# Machine-learning estimates (not simulated directly)

Compound, Symmetry, Functional, Im ε_inter at ħω = 5 eV
YAg5Al7, Imm2, ML-r2SCAN, 4.29
YPbOTe₂, No. 129, ML-r2SCAN+rVV10, 8.07
Mn₇Zn₁₂Sb₁₆Ru, No. 10, ML-r2SCAN+rVV10, 8.22
Ti₂AlSi₂, No. 71, ML-r2SCAN, 14.7